Machine-learning estimates, not calculations

diamond cubic Si (Fd-3m), Ba on Si's site next to O on Si's site | ML-predicted HSE06 | binding energy (positive if they attract) (Ba_Si(0) + O_Si(0) → Ba_Si–O_Si(0)) 3.49 eV
3C-SiC, chlorine–lithium complex (Cl_Si–Li_i) | ML-predicted HSE06 | binding energy (positive if they attract) (Cl_Si(-1) + Li_i(+1) → Cl_Si–Li_i(0)) 1.55 eV
HfZrO4 (Pc), lanthanum–manganese complex (La_Hf–Mn_i), atomically ordered alloy | ML-predicted HSE06 | binding energy (positive if they attract) (La_Hf(-1) + Mn_i(+3) → La_Hf–Mn_i(+2)) 0.8 eV
monoclinic HfO2 (P21/c), beryllium–fluorine complex (Be_Hf–F_i) | estimated HSE06 | binding energy (positive if they attract) (Fermi level at mid-gap) 0.06 eV
alpha-Al2O3, iron–yttrium complex (Fe_Al–Y_Al) | ML-predicted HSE06 | binding energy (positive if they attract) (Fe_Al(0) + Y_Al(0) → Fe_Al–Y_Al(0)) 0.17 eV
bixbyite In2O3 (Ia-3), titanium–carbon complex (Ti_In–C_i) | ML-HSE06 | binding energy (positive if they attract) (Fermi level at the host's own trapped hole's level) -0.76 eV
monoclinic ZrO2 (P21/c), Cu on Zr's site next to a vacancy of O | ML-HSE06 | binding energy (positive if they attract) (Cu_Zr(-2) + v_O(+2) → Cu_Zr–v_O(0)) 2.03 eV